Estimates, from a fitted model

Table. ML-estimated band gap [eV].
Si0.06RuPAs0.94 is 0.86
Gd2NdIO4 is 4.25
Cd3Te2Br2 is 2.40
FeK2Ge3Te8 is 0.93
Ge0.8Sn0.2O2 is 4.28
RuNiCa2O6 is 0.41
Cu3DyCs2S4 is 2.20
In2SnSe4 is 1.15
Co2.94Ni0.06O4 is 1.50
LiSbTe1.84C0.16 is 0.53
Fe4BiAs3Se7 is 0.56
Y0.4In1.6Ag2GeO6 is 2.74
Gd3.32Sc0.68S6 is 1.89
Zr4KSO3F9 is 4.40
In0.06Al0.94Sb is 1.64
ZnS0.99Te0.01 is 3.58